* AgBa₆N₂ (space group P-31m): ML-r2SCAN volume 42 Å³/atom